To the reader: each result here is what a machine-learned model estimates the named functional would give, not a calculation or measurement. Some random noise has been added.

In the case of the Ni interstitial and interstitial Ru in adjacent positions in the SiGe (F-43m) lattice, the pair binding energy (energy of the isolated neutral defects minus that of the neutral pair) from surrogate HSE06 is 1.3 eV.
Our surrogate r2SCAN estimate of the interface segregation energy (referenced to the dopant inside the semiconductor, negative if the best interface site attracts it) for an interface between Pb (fcc) and SiGe(001) containing the Nb interstitial (remark: an idealized interface) is -0.7 eV.
For a system consisting of a single Mg2V defect in Ge (Fd-3m) after capturing an extra Hf atom between lattice sites, the surrogate HSE06 capture energy (drop in energy on adding one neutral interstitial to the neutral cluster) is 2.1 eV.
Surrogate HSE06 defect-defect binding energy for a defect pair in Ge (Fd-3m) with substitutional Mg next to Hf at an interstitial site (remark: all defects neutral): 1.8 eV.
This section concerns Cl at a site normally held by As and an interstitial S atom on neighbouring sites in InGaAs2 (P-4m2), whose binding energy (cost of moving the two defects far apart, all species neutral) in surrogate HSE06 is 1.3 eV.
For the segregation energy (best interface site versus semiconductor bulk, negative values favour pile-up) for the Ti interstitial placed at the Zr5Ge3 (Mn5Si3 type)-on-Si(110) interface (remark: an idealized interface), the surrogate r2SCAN value is -2.4 eV.
For reference, the surrogate HSE06 pair binding strength (energy by which the neutral pair lies below its separate neutral constituents) for a defect pair in cubic BN with an interstitial Sc atom next to Mn at an interstitial site is about 3.5 eV.
For substitutional Nb on the Si site and a single Co interstitial side by side in SiGe (remark: all defects neutral), the pairwise binding energy expected from surrogate HSE06 is about 1.5 eV.
[surrogate r2SCAN] The interface segregation energy (referenced to the dopant inside the semiconductor, negative if the best interface site attracts it) for a single Mg atom replacing Ge at the plane of contact between HfGe and Ge(110) (remark: an idealized interface) is about -1.28 eV.
[surrogate r2SCAN] The interface segregation energy for the W interstitial at the boundary between SiGe(001) and a film of La (fcc) (remark: an idealized interface) is -2.7 eV.
The pair binding energy (neutral charge states, negative if unbound) obtained with surrogate HSE06 for a complex of interstitial Cr and Au on the Ge sublattice at nearest-neighbour separation in SiGe, ordered as zinc blende (the real alloy is random) is 1.9 eV.
The interfacial segregation energy (energy at the preferred interface site, taking the semiconductor interior as zero) that surrogate r2SCAN assigns to the Mg_Si substitutional defect at the interface between Yb3Ge5 (AlB2 type with ordered vacancies) and Si(111) (remark: an idealized interface) is -1.46 eV.
Note that the surrogate HSE06 association energy (energy released on pairing, with all species neutral) for Ca on a host lattice site with the Ti_Ge substitutional defect as its nearest neighbour in Ge (Fd-3m) is 2.2 eV.
The interface segregation energy (referenced to the dopant inside the semiconductor, negative if the best interface site attracts it) for an interstitial Ag atom at the Si(110) face beneath a layer of WGe2 (remark: an idealized interface), according to surrogate r2SCAN, is -1.9 eV.
